ordered Mg$_{0.25}$Zn$_{0.75}$Se (space group No. 59) was studied in ML-r²SCAN+rVV10, where its elastic constant C$_{11}$ equals 95 GPa. Within ML-r2SCAN meta-GGA, As$_2$LaPd$_4$ (space group No. 20) is found to have a Young's modulus E of 90 GPa.